Estimated by a model fitted to DFT

Al(001) on ZnWO4(010) (wolframite structure) by ML-predicted r²SCAN+rVV10 (remark: this method failed a lab check: a work of adhesion's change between two substrates) => ideal work of separation (W_sep) 1.08 J/m²
hexagonal Sc₅Si₃(101̄0) with a CsCl-type NdCd(100) overlayer by ML-predicted r²SCAN+rVV10 => separation work 2.32 J/m²
P213 PtAl(110) on Pca21 ZrO2(100) by ML-predicted r²SCAN+rVV10 (remark: this method failed a lab check: work of separation) => separation work 1.6 J/m²
rhombohedral Th₃N₄(0001) with a tetragonal Pb₂ZrTiO₆(110) [perovskite (100)] overlayer by ML-predicted r²SCAN+rVV10 => separation work 1.69 J/m²
cubic SrS(100) with a tetragonal Sr₂Nb₅O₉(001) overlayer by ML-predicted r²SCAN+rVV10 (remark: this method failed a lab check: work of separation) => separation work 1.79 J/m²
cubic ZrRu(111) with a hexagonal Ta₄AlC₃(0001) overlayer by ML-predicted r²SCAN+rVV10 => separation work 4.62 J/m²
hexagonal GaS(0001) with a rhombohedral Sb₂TeSe₂(0001) overlayer by ML-predicted r²SCAN+rVV10 => separation work 0.21 J/m²
orthorhombic Sr₂SnS₄(010) with a tetragonal TaP(103) overlayer by ML-predicted r²SCAN+rVV10 (remark: this method failed a lab check: work of separation) => separation work 0.65 J/m²